Task: estimate the ML-r2SCAN result for Ga6PSe2S3 [C2/m].
Answer: Pugh's ratio B/G 1.57